Estimated by a model fitted to DFT

| crystal | theory | remark | work of separation [J/m²] |
|---|---|---|---|
| cubic yttrium hexaboride (110)/rhombohedral KYS2(10-14) interface | ML-r2SCAN+rVV10 | this method failed a lab check: work of separation | 1.19 |
| titanium disilicide (111) [Fddd]/cubic Ca3PN(100) interface | ML-r2SCAN+rVV10 | this method failed a lab check: work of separation | 1.87 |
| hexagonal Pd2Ge(11-21)/cubic SrTl(111) interface | ML-r2SCAN+rVV10 | - | 1.9 |
| cubic MgAu(110)/rhombohedral thallium antimony telluride (11-20) interface | ML-r2SCAN+rVV10 | this method failed a lab check: work of separation | 0.82 |
| tetragonal zinc tin phosphide (101)/hexagonal tungsten disulfide (0001) interface | ML-r2SCAN+rVV10 | - | 0.17 |
| cubic trivanadium silicide (100)/rhombohedral magnesium cyanamide (11-20) interface | ML-r2SCAN+rVV10 | this method failed a lab check: work of separation | 1.28 |
| R-3m Th3N4(0001) on P-3m1 La2O3(0001) | ML-r2SCAN+rVV10 | - | 2.23 |
| Pt(001) on SnO(001) (litharge structure) | ML-r2SCAN+rVV10 | this method failed a lab check: a work of adhesion's change between two substrates | 2.55 |
| palladium(001)/zirconium nitride (110) interface | ML-r2SCAN+rVV10 | this method has passed no lab check, and failed one on pairs that react | 4.17 |
| cubic iridium(111)/rhombohedral barium hexafluoronickelate(IV) (11-20) interface | ML-r2SCAN+rVV10 | this method failed a lab check: work of separation | 1.38 |
| cubic cobalt(111)/tetragonal Ca4As2O(101) interface | ML-r2SCAN+rVV10 | this method failed a lab check: work of separation | 1.68 |
| Pm-3m YMg(100) on Fm-3m Al(100) | ML-r2SCAN+rVV10 | - | 2.32 |